Estimates, from a fitted model

# ML-estimated thermal conductivity [W/(m K)]; ML-estimated bulk modulus [GPa]
Dy2Zr4Ni2O13 is 2.36 170
HfCO4 is 8.7 190
Cs2ZnH4 is 1.12 12
Nd4In2Si2O13 is 2.42 150
LiCr1.68Ge0.32S4 is 2.54 68
Cs2Pt3O4 is 2.84 39
Y3Al5S12 is 2.65 73
Gd1.6La0.4Tl is 4.55 52